Surrogate-model predictions for materials that may not exist (not calculations):

## tetragonal Pd7CoAs2 (space group I4/mmm), (001) face
an ML model of the study of adsorption in HSE06 (starting from r2SCAN's structures) results
H adsorption energy (HSE06): -0.43 eV

## tetragonal CuKBaGeS4 (space group I-4)
ML-r2SCAN results
high-frequency dielectric constant ε∞ (r2SCAN): 5.18

## glassy gallium yttrium aluminum oxynitride (Ga0.59Y0.31Al0.1O0.83N0.447)
ML-r2SCAN results
remark: a learned potential made the glass
DC dielectric constant: 15.0

## glassy P0.54As0.41In0.05
ML-r2SCAN+rVV10 results
remark: a learned potential made the glass
ΔEf: 0.03 eV per atom

## cubic Ir2Mg2O7 (space group Fd-3m), (331) face
ML-r2SCAN results
surface energy σ: 1.48 J/m2

## Sc2PdAl (space group Fm-3m), (111) surface
ML-r2SCAN results
work function: 3.25 eV

## Al0.3125Ga0.6875As0.9375Sb0.0625/InAlP (In content 87.5%) interface, coherently strained to (110)-oriented InAs
ML-HSE06+SOC results
remark: this method failed a lab check
CBO (second layer relative to the first layer): 0.17 eV

## film of Zn on Al2O3, interfacial oxygen 2 nm⁻²
ML-r2SCAN results
remark: a learned potential made the glass
unrelaxed Wad: 1.82 J/m2

## Pd2Ga/O-terminated diamond (100)
ML-r2SCAN results
interfacial energy: -0.89 J/m2

## SrAgHf (space group Imm2)
ML-r2SCAN results
B0: 46.9 GPa

## orthorhombic Cu2Ba5S6 (space group Pbam), zinc-for-copper substitution
ML-DD-RSH-CAM results
remark: further charges may be stable
(0/-) level relative to the valence band maximum: 2.68 eV

## monoclinic V3Mn2O8 (space group C2/m)
ML-r2SCAN+U and HSE06 results
high-frequency dielectric constant: 5.23